# Properties predicted by machine learning (not simulated directly)

| compound | symmetry | system | method | ionization energy [eV] |
|---|---|---|---|---|
| ordered Hg0.2Cd0.8Se(01-15) surface | R3m, rhombohedral | from the bulk band edges | ML-HSE06 | 6.05 |